To the reader: each result here is what a machine-learned model estimates the named functional would give, not a calculation or measurement. Some random noise has been added.

The table lists the ML-r2SCAN solute segregation energy (energy with the dopant at its preferred interface site less that with it in the semiconductor) for the Sb-on-Ge substitution at the Ge(001) face beneath a layer of Mo3Si (remark: an idealized interface) as -0.73 eV.
Evaluating the interface segregation energy for a single Si atom replacing Ge at the interface that Ge(111) forms with Ti2N (relaxed from COD 1100031) (remark: an idealized interface) with ML-r2SCAN gives -0.13 eV.
As for In on the Ge sublattice at the interface between ZrSi and Ge(111) (remark: an idealized interface), the interfacial segregation energy (energy at the preferred interface site, taking the semiconductor interior as zero) with ML-r2SCAN comes out at about -0.7 eV.
With exchange and correlation described by ML-r2SCAN, the minimum segregation energy (interface minus semiconductor interior, at the most favourable site) for the Ca2N/Si(111) interface with an extra N atom between lattice sites (remark: an idealized interface) is about -2.1 eV.
Here the dopant segregation energy (best interface site relative to the semiconductor interior, negative if the interface is preferred) for an interstitial S atom at the buried interface of ScAs-covered Ge(111) (remark: an idealized interface) is given by ML-r2SCAN as -2.1 eV.
The ML-r2SCAN value of the bulk-to-interface segregation energy for Pd3B on Si(001) with Al on a host lattice site at the interface (remark: an idealized interface) is about -1.56 eV.
With ML-r2SCAN, the interface segregation energy (referenced to the dopant inside the semiconductor, negative if the best interface site attracts it) for Sn at a site normally held by Si at the Si(001) face beneath a layer of amorphous La2O3 (remark: an idealized interface; a learned potential made the glass) is 0.05 eV.
For the Al_Si substitutional defect at the plane of contact between Na and Si(110) (remark: an idealized interface), the dopant segregation energy at the ML-r2SCAN level of theory is -0.89 eV.
In the case of S substituting for Ge at the boundary between Ge(001) and a film of ZrGe2 (remark: an idealized interface), the interface segregation energy (lowest-energy interface site minus semiconductor bulk site) from ML-r2SCAN is -3.01 eV.
Within ML-r2SCAN, the solute segregation energy (energy with the dopant at its preferred interface site less that with it in the semiconductor) for the Co_i defect at the amorphous Ti0.8B0.2O1.63N0.18/SiGe(001) interface (remark: an idealized interface; a learned potential made the glass) comes to -0.18 eV.
For the segregation energy (negative when the best interface site is more stable than a site inside the semiconductor) of an extra H atom between lattice sites placed at the ErSi (CrB type)-on-Ge(110) interface (remark: an idealized interface), ML-r2SCAN yields -1.9 eV.
For a system consisting of Pt at an interstitial site located at the Si(001)/CaGe boundary (remark: an idealized interface), the ML-r2SCAN dopant segregation energy (positive if the dopant prefers the semiconductor interior to every interface site) is -1.5 eV.
Q: What is the ML-r2SCAN segregation energy (minimum dopant energy over interface sites minus its energy within the semiconductor) for a single Cl interstitial at the Ge(001) face beneath a layer of Tl (remark: an idealized interface)? A: -3.3 eV.
The segregation energy per atom (most stable interface position minus a position inside the semiconductor) for an interstitial Sc atom at the interface between Sc3Si5 (AlB2 type with ordered vacancies) and SiGe(001) (remark: an idealized interface), according to ML-r2SCAN, is -2.6 eV.
The short answer is that the ML-r2SCAN segregation energy (energy change on moving the dopant from inside the semiconductor to its most stable interface site) for an interstitial Ta atom at the boundary between Si(001) and a film of RhGe (MnP type) (remark: an idealized interface) is about -2.5 eV.
Modelling Zr at an interstitial site placed at the ScPt3-on-Si(001) interface (remark: an idealized interface) with ML-r2SCAN, one finds that the segregation energy (final minus initial energy as the dopant leaves the semiconductor interior for the best interface site) is about -2.24 eV.
Evaluating the segregation energy (energy change on moving the dopant from inside the semiconductor to its most stable interface site) for Te on a host lattice site at the boundary between Ge(001) and a film of ScAs (remark: an idealized interface) with ML-r2SCAN gives about -2.4 eV.
The energy of segregation (dopant at the optimal interface site minus dopant in the semiconductor) obtained with ML-r2SCAN for C substituting for Si in the interfacial region of Ti2Ga3/Si(001) (remark: an idealized interface) is about -0.97 eV.
